| Formula | Symmetry | Method | Volume-normalised absorption cross-section of a small spherical particle in water over 700–1350 nm [μm²/μm³] |
|---|---|---|---|
| PdAu3Ca2 | Pmm2, No. 25 | ML-r²SCAN | 11.3 |
| Pt2Pd3In6Ca2Ba | P4/mmm, No. 123 | ML-r²SCAN | 4.86 |
| Nd4PO3 | Cmmm, No. 65 | ML-r2SCAN+rVV10 | 8.29 |
| Zn3Nb3Ca10 | P4/mmm, No. 123 | ML-r²SCAN | 5.84 |
| Sr7Sn2Ge21Pt3Rh14 | I4mm, No. 107 | ML-r²SCAN | 5.71 |
| Sn4Y4La3AsO2 | I4/mmm, No. 139 | ML-r²SCAN | 6.46 |
| ZnTi2 | I4/mmm, No. 139 | ML-r²SCAN | 4.22 |
| Al2AuIr2MnZr2 | P-4m2, No. 115 | ML-r²SCAN | 6.12 |
| Bi4TlAl2K | P4/mmm, No. 123 | ML-r2SCAN+rVV10 | 4.85 |
| Pt12Ru36Ga3InZn12 | P4/mmm, No. 123 | ML-r²SCAN | 2.48 |
| TiEu3O6 | Cmc21, No. 36 | ML-r²SCAN | 3.03 |
| ZnRh2Mg3Y3 | P-62m, No. 189 | ML-r²SCAN | 4.86 |
| Rh8Mg3Pt | P3m1, No. 156 | ML-r²SCAN | 2.76 |
| Sn4CuNi3Ba2 | P-4m2, No. 115 | ML-r²SCAN | 6.87 |
| Au4MgY2La | R-3m, No. 166 | ML-r²SCAN | 4.73 |
| RhRuLa | Imma, No. 74 | ML-r²SCAN | 3.10 |